Machine-learning estimates, not calculations

## LaAlO3 [R-3c], Mo migration by the interstitial mechanism, rhombohedral, charge +4
ML-estimated HSE06 hybrid DFT results
migration barrier: 2.53 eV

## α-Al2O3, W_Al–C_i center
estimated HSE06 hybrid DFT results
remark: shallow levels aren't counted
transition level below conduction band (-2/-3): 0.78 eV

## HfO2 [Pca21], Ca on Hf's site next to F on O's site
estimated HSE06 hybrid DFT results
binding energy (positive if they attract) (Ca_Hf(-2) + F_O(+1) → Ca_Hf–F_O(-1)): 0.85 eV

## bixbyite O3Sc2, Mo_Sc–Li_i center
surrogate HSE06 hybrid DFT results
remark: shallow levels aren't counted
transition level above valence band (-1/-2): 5.59 eV

## CTa [#225], carbon-vacancy-assisted migration of carbon-site molybdenum, rock-salt
estimated r2SCAN meta-GGA results
migration barrier: 4.36 eV

## 4H-SiC [P63mc], Al on C's site next to As on C's site
surrogate HSE06 hybrid DFT results
remark: shallow levels aren't counted
transition level above valence band (+2/+1): 0.58 eV

## rutile (O2Ti), Ga_Ti–N_O center
ML-predicted HSE06 hybrid DFT results
remark: shallow levels aren't counted
transition level below conduction band (+6/+4): 2.71 eV

## m-O2Zr, Fe_Zr–Sc_Zr center
estimated HSE06 hybrid DFT results
binding energy (positive if they attract) (Fe_Zr(+1) + Sc_Zr(0) → Fe_Zr–Sc_Zr(+1)): 0.36 eV